Surrogate-model predictions

- La2O3 in P-3m1, interstitial Pd in the 0 charge state, hexagonal: ML-r2SCAN long-range migration barrier 0.7 eV
- zinc-blende ZnSe, Cr_int with charge +3: ML-HSE06 migration energy 1.22 eV
- orthorhombic YF3, Se_i, q = -2: ML-estimated r2SCAN migration barrier 1.05 eV
- ZnTe in F-43m, -2 state of Be_Zn + V_Zn complex, zinc-blende: estimated HSE06 rate-limiting migration barrier 1.48 eV
- bixbyite Sc2O3, mobile interstitial Hf, q = 0: estimated r2SCAN kinetic barrier to long-range diffusion 1.98 eV
- ZrN in Fm-3m, vacancy-mediated P diffusion, rock-salt, on Zr's site, paired with a vacancy of Zr: ML-r2SCAN migration energy 2.91 eV
- MoS2, O in interstitial configuration in the 0 charge state, bulk 2H: surrogate r2SCAN migration barrier 1.32 eV
- germanium, K_Ge–V_Ge complex in the +1 charge state: ML-HSE06 long-range migration barrier 2.06 eV